Estimated by a model fitted to DFT

[ML-HSE06] beta-Si3N4, Se_N substitution paired with a missing silicon atom (remark: shallow levels aren't counted): +1/0 thermodynamic level (from VBM) = 0.61 eV
[ML-predicted HSE06] monoclinic HfO2, Fe on Hf's site next to Sr on Hf's site: pair binding energy for a Fermi level at mid-gap = -0.13 eV
[surrogate HSE06] 4H-SiC (P63mc), V_C-F_i complex: equilibrium binding energy at the conduction band's bottom = 1.15 eV
[surrogate HSE06] α-quartz SiO2 (P3221), nearest-neighbour pair of interstitial Na and an interstitial Cr atom: association energy for Cr_i(+1) + Na_i(+1) → Cr_i–Na_i(+2) = -0.94 eV
[ML-HSE06] wurtzite AlN, K in place of one Al atom next to S on the N site (remark: shallow levels aren't counted): energy of the 0/-1 transition above the valence band top = 1.58 eV